Please note that all values here are machine-learned estimates of the indicated method's results, not actual calculations or measurements. Some random noise has been added.

With exchange and correlation described by ML-estimated r2SCAN, the interfacial segregation energy (energy at the preferred interface site, taking the semiconductor interior as zero) for substitutional Se on the Si site in the interfacial region of Na/SiGe(110) (remark: an idealized interface) is -2.93 eV.
The ML-estimated r2SCAN+rVV10 number for the interfacial work of separation (both surfaces relaxed, impurity retained by the one that binds it more strongly) of Sn(100) on ZnAl2O4(001) (spinel structure) with N impurities at 1.1e15 cm⁻² trapped beneath the film (remark: this method failed a lab check: a work of adhesion's change between two substrates) is about 0.71 J/m².
The short answer is that the ML-estimated r2SCAN+rVV10 work of separation (relaxed separated slabs minus the joined interface, per unit area, with the impurity on its preferred side) for an overlayer of W(110) on B-ended CuAl2-type Mo2B(001) with 9.8e14 atoms/cm² of F at the buried interface (remark: this method has passed no lab check, and failed one on pairs that react) is 0.3 J/m2.
The table lists the ML-estimated r2SCAN segregation energy (minimum dopant energy over interface sites minus its energy within the semiconductor) for Mg substituting for Si at the plane of contact between NbCr2 and Si(111) (remark: an idealized interface) as about -2.7 eV.
The entry for a complex of the Sc-on-Al substitution and an interstitial Fe atom at nearest-neighbour separation in Al2O3 (R-3c) records the ML-estimated HSE06 neutral binding energy (referenced to the two isolated neutral defects, positive if pairing is favoured) as 1.1 eV.
For a complex of the Au_Mo substitutional defect and an adsorbed Nb atom at nearest-neighbour separation in monolayer MoS2, the ML-estimated HSE06 binding energy (neutral pair relative to its separate neutral parts, positive if bound) is 5.8 eV.
The table lists the ML-estimated r2SCAN relaxed work of separation for the Cu(111)/baddeleyite-type HfO2(111) interface with Si at a dose of 8.2e14 cm^-2 (remark: not checked against measurements) as 0.5 J/m².
Entry for monolayer MoTe2 containing the Co adatom and substitutional Pd on the Te site as nearest neighbours (remark: all defects neutral): ML-estimated HSE06 defect-defect binding energy = 1.7 eV.
What does ML-estimated HSE06 give for the attachment energy (one extra neutral interstitial joining a neutral cluster, positive if bound) of the Mo interstitial held at a vacant site bordered by four Te in substitutional positions in silicon? 0.4 eV.
Applied to the 1NN complex of Pd on the Si sublattice with a single Pd interstitial in SiGe, ordered as zinc blende (the real alloy is random), ML-estimated HSE06 gives the neutral complex binding energy as 1.91 eV.
For a layer of CoAl(110) on a substrate of TiC(001) (rock salt structure) with 1.8 P atoms per square nanometre sandwiched between them (remark: this method has passed no lab check, and failed one on pairs that react), the work of separation (relaxed separated slabs minus the joined interface, per unit area, with the impurity on its preferred side) expected from ML-estimated r2SCAN+rVV10 is about 2.3 J/m².
For a single Sr atom replacing Si next to a single Te atom replacing C in 4H-SiC (remark: all defects neutral), the defect-pair binding energy at the ML-estimated HSE06 level of theory is 3.20 eV.
For reference, the ML-estimated HSE06 binding energy for a single Nb atom replacing Si immediately neighbouring the Al-on-Si substitution in SiGe (remark: all defects neutral) is 1.3 eV.
ML-estimated r2SCAN+rVV10 | the V(110)/Zr-ended 211 MAX-type Zr2SnC(0001) interface after the addition of Cl at a coverage of 0.56 ML (remark: this method has passed no lab check, and failed one on pairs that react) | relaxed work of separation (impurity left on the energetically preferred surface) | 0.4 J/m²
